# Properties predicted by machine learning for known or invented materials

Compound, Method, Remark, VBO (first layer relative to the second layer) [eV]
In0.1875Al0.8125As0.4375Sb0.5625/AlAs1−xSbx (x = 0.875) on a (001) InP0.8125Sb0.1875 substrate, ML-HSE06 + spin-orbit coupling, this method failed a lab check, -0.16
In0.6875Al0.1875Ga0.125P/In0.875Al0.125P on In0.5Ga0.5As(001), ML-HSE06 + spin-orbit coupling, this method failed a lab check, 0.04
InxGa1−xAs (x = 0.75)/InxGa1−xSb (x = 0.0625) on a (110) In0.3125Al0.6875As substrate, ML-HSE06 + spin-orbit coupling, this method failed a lab check, -0.84
Si1−xGex (x = 0.5)/Si1−xGex (x = 0.6875) on a (001) Si0.53125Ge0.46875 substrate, ML-HSE06 + spin-orbit coupling, this method failed a lab check, -0.20